Surrogate-model predictions for possibly hypothetical materials (not first-principles results).

ML-r²SCAN with HSE06 band edges predicts that a substitutional platinum impurity at the oxygen site in bismuth indium oxide BiInO₃ in Pna2₁ (remark: further charges may be stable) has a (0/+) CTL above the VBM of 1.7 eV.